These calculated values have been blurred a little, so none is exact.

System: substitutional C on Si site 11 (9 Ti neighbors) in the amorphous Ti0.62Si0.38 contact film on Si (sample 4); functional: approximate HSE06 with spin–orbit coupling; shift of the electron barrier: about 0.0 eV.
The shift of the electron barrier that approximate HSE06 (VASP, unrelaxed, k points: 2) assigns to sample 2 of the Si0.5Ge0.5/amorphous Ti0.33(Si,Ge)0.67 junction with Si replaced by Ga at site 2 of plane 1 (neighbour shell of 1 Ti, 2 Ge and 2 Si) is 0.3 eV.
If you need the shift of the electron barrier for substitutional C on Ge site 24 (7 Ti neighbors) in the amorphous Ti0.50(Si,Ge)0.50 contact layer on Si0.5Ge0.5 (wide sample 6), approximate r2SCAN (VASP, relaxed, k points: 3) gives about 0.0 eV.
For a system consisting of substitutional Al on Si site 2 (3 Ti and 4 Si neighbors) in layer 1 of the a-Ti0.62Si0.38/Si interface (sample 2), the approximate HSE06 with spin–orbit coupling shift of the electron barrier is about 0.2 eV.
In the approximate r2SCAN (VASP, relaxed, k points: 4) description of As for Si in plane 5 (site 1, with 2 Ge and 2 Si as neighbours) at a contact of amorphous Ti0.50(Si,Ge)0.50 on Si0.5Ge0.5, sample 2, the shift of the electron barrier is -0.7 eV.
According to approximate r2SCAN (Ansatz, on VASP's structure, k points: 4), the shift of the electron barrier for a-Co0.50Si0.50/Si contact sample 1 with interstitial B in the film (site 1, neighbors: 1 Co, 3 Si) equals 0.05 eV.
The short answer is that the approximate HSE06 with spin–orbit coupling shift of the electron barrier for substitutional P on Si site 4 (6 Ni neighbors) in the amorphous Ni0.50Si0.50 contact film on Si (sample 2) is -0.15 eV.
In the approximate r2SCAN (Ansatz, on VASP's structure) description of substitutional B on Si site 1 (1 Ti and 4 Si neighbors) in layer 1 of the a-Ti0.50Si0.50/Si interface (sample 23), the shift of the electron barrier is about 0.12 eV.
We report the approximate r2SCAN (Ansatz, unrelaxed, k points: 4, spin orbit: False) shift of the electron barrier for substitutional Sb on Si site 1 of plane 5, with 4 Si nearest neighbors, in sample 14 of an amorphous Ti0.50Si0.50 contact to Si as about -0.79 eV.
When substitutional Sb on Si site 1 of plane 3, with 4 Si nearest neighbors, in sample 3 of an amorphous Ni0.50Si0.50 contact to Si is treated with approximate r2SCAN (VASP, relaxed), the shift of the electron barrier is -0.83 eV.
The approximate HSE06 with spin–orbit coupling value of the shift of the electron barrier for B for Si in plane 1 (site 1, with 1 Ti and 4 Si as neighbours) at a contact of amorphous Ti0.50Si0.50 on Si, sample 10 is 0.3 eV.
We report the approximate HSE06 with spin–orbit coupling shift of the electron barrier for B for Si in the film (site 8, with 6 Ti and 2 Si as neighbours) at a contact of amorphous Ti0.50(Si,Ge)0.50 on Si0.5Ge0.5, sample 4 as -0.1 eV.
The approximate HSE06 (VASP, unrelaxed, k points: 2) shift of the electron barrier for substitutional B on Si site 1 (3 Co and 2 Si neighbors) in layer 1 of the a-Co0.50Si0.50/Si interface (sample 1) is about -0.22 eV.
Turning to substitutional Se on Si site 2 of plane 3, with 4 Si nearest neighbors, in sample 21 of an amorphous Ti0.50Si0.50 contact to Si, the approximate HSE06 with spin–orbit coupling shift of the electron barrier amounts to -0.65 eV.
The approximate r2SCAN (VASP, relaxed) number for the shift of the electron barrier of substitutional In on Si site 4 of plane 3, with 4 Si nearest neighbors, in sample 2 of an amorphous Ti0.33Si0.67 contact to Si is about 0.57 eV.
Q: What is the approximate HSE06 with spin–orbit coupling shift of the electron barrier for substitutional Al on Si site 3 of plane 2, with 4 Si nearest neighbors, in sample 1 of an amorphous Zr0.50Si0.50 contact to Si? A: 0.47 eV.
